Surrogate-model predictions

At the estimated HSE06 level, a nearest-neighbor pair of a H_i interstitial and substitutional zinc on the silicon sublattice in Si2N2O (space group Cmc21) shows a binding energy (positive if they attract) (between neutral defects) of 5.1 eV. At the ML-predicted r2SCAN level, Fe_i [+4] in HfO2 (space group P21/c) (monoclinic) shows a diffusion barrier of 2.97 eV. According to ML-estimated HSE06, the Fe_Al-Nb_Al pair in w-AlN (remark: shallow levels aren't counted) has a +1/0 level, VBM-referenced of 3.31 eV. According to ML-estimated HSE06, a nearest-neighbor pair of tin in place of one gallium atom and barium substituting for gallium in zinc-blende GaAs (remark: shallow levels aren't counted) has a +2/+1 ionization level above the VBM of 0 eV. According to ML-estimated HSE06, one Se atom in place of a host O atom in the first coordination shell of Mg substituting for Al in alpha-Al2O3 (space group R-3c) (remark: shallow levels aren't counted) has a +2/+1 level, VBM-referenced of 1.13 eV. According to surrogate HSE06, La on Zr's site next to Re on Hf's site in HfZrO4 (space group Pc) (an ordered alloy) (remark: shallow levels aren't counted) has a ε(-4/-5) − E_V of 5.51 eV. At the ML-HSE06 level, a nearest-neighbor pair of interstitial C and Na on the Ga site in β-Ga2O3 (remark: shallow levels aren't counted) shows a E(0/-1) − E_VBM of 3.37 eV. At the ML-HSE06 level, Cd on the Zr sublattice with a single Y atom replacing Zr as its nearest neighbour in monoclinic ZrO2 (space group P21/c) shows a complex binding energy for total charge -1 of 0.52 eV.